Estimates from a network trained on simulations for real and hypothetical materials:

## Ca4LaYZn2 [Pm]
ML-r²SCAN results
interconnect figure of merit ρλ: 40.7 ×10⁻¹⁶ Ω m²

## La₂In₂Al [C2/m, no. 12]
ML-r²SCAN results
rms band velocity at the Fermi level: 2.96 ×10⁵ m/s

## ZnCu₂SbO₆ [P1, no. 1]
ML-r2SCAN+U results
estimated bandgap volume deformation potential αV: 1.56 eV

## ZnGa₄As₄S [R3m, no. 160], interstitial H atom (Hᵢ), in the growth limit that most favours this defect
ML-r2SCAN with HSE06 band edges results
remark: further charges may be stable
defect formation energy at the valence band maximum (q = -1): 2.92 eV